KLuMg6S8 in Fm-3m; ML-DFT-r2SCAN; polaron effective mass m_p* (holes): 2.35 m_0
Ca4ZrPt5 in P4/mmm; ML-DFT-r2SCAN; elastic anisotropy index Aᵁ: 0.217
MnPd12As3 in P4/mmm; ML-DFT-r2SCAN; cohesive energy with SOC: 4.14 eV/atom
Ca3Pb4Se7 in R-3m; ML-DFT-HSE06; predicted smallest direct gap: 1.60 eV
Sr15Ga10BiSb3As3 in R3m; ML-DFT-r2SCAN; ρ_calc: 4.85 g cm⁻³
MgTa2O6 in Pnma; ML-DFT-r2SCAN; magnetic moment: 0.000 μB/atom
NbW3Te6Se2 in Pmm2; ML-r²SCAN+rVV10; unscreened free-carrier plasma energy ħω_p: 1.66 eV
NSF in P21; ML-r²SCAN+rVV10 and r²SCAN; polaron binding energy E_pol (electron): 118 meV